Rough figures, taken from calculations and perturbed at random.

Using approximate r2SCAN+rVV10 with HSE06 band edges, we find that the hole barrier from the lower sheet into the upper for GaS on MgAl2S4 (remark: this method failed a lab check: barrier for holes) is 1.2 eV.
Note on a vertical cadmium iodide/hafnium diselenide heterostructure of monolayers (remark: this method failed a lab check: barrier for holes): hole barrier from the lower sheet into the upper with approximate r2SCAN+rVV10 with HSE06 band edges is 0.53 eV.
For a vertical tungsten disulfide/tin diselenide heterostructure of monolayers (remark: this method failed a lab check: barrier for holes), the hole barrier from the lower sheet into the upper expected from approximate r2SCAN+rVV10 with HSE06 band edges is -0.73 eV.
The short answer is that the approximate r2SCAN+rVV10 with HSE06 band edges hole barrier from the lower sheet into the upper for a vertical W0.25Mo0.75S2/molybdenum disulfide heterostructure of monolayers (remark: this method failed a lab check: barrier for holes) is about -0.34 eV.
Within approximate r2SCAN+rVV10 with HSE06 band edges, the hole barrier from the lower sheet into the upper for Ca(OH)2 on HfSeS (remark: this method failed a lab check: barrier for holes) comes to about -0.3 eV.
The approximate r2SCAN+rVV10 with HSE06 band edges hole barrier from the lower sheet into the upper for a vertical MoTeSe/hafnium diselenide heterostructure of monolayers (remark: this method failed a lab check: barrier for holes) is -0.17 eV.
Approximate r2SCAN+rVV10 with HSE06 band edges predicts the hole barrier from the lower sheet into the upper for a vertical MoTeSe/zirconium disulfide heterostructure of monolayers (remark: this method failed a lab check: barrier for holes) to be about -0.9 eV.
The predicted hole barrier from the lower sheet into the upper for a vertical BiClTe/MgPSe3 heterostructure of monolayers (remark: this method failed a lab check: barrier for holes), using approximate r2SCAN+rVV10 with HSE06 band edges, is about -0.53 eV.
The table lists the approximate r2SCAN+rVV10 with HSE06 band edges hole barrier from the lower sheet into the upper for a vertical yttrium oxyiodide/gallium selenide heterostructure of monolayers (remark: this method failed a lab check: barrier for holes) as 0.26 eV.
The hole barrier from the lower sheet into the upper for a vertical ZrSeS/molybdenum disulfide heterostructure of monolayers (remark: this method failed a lab check: barrier for holes), according to approximate r2SCAN+rVV10 with HSE06 band edges, is about 0.06 eV.
Using approximate r2SCAN+rVV10 with HSE06 band edges, we find that the hole barrier from the lower sheet into the upper for a vertical PbBi2Te4/bismuth telluride heterostructure of monolayers (remark: this method failed a lab check: barrier for holes) is about -0.16 eV.
For a vertical WTeS/HfSeS heterostructure of monolayers (remark: this method failed a lab check: barrier for holes), the hole barrier from the lower sheet into the upper at the approximate r2SCAN+rVV10 with HSE06 band edges level of theory is -0.1 eV.
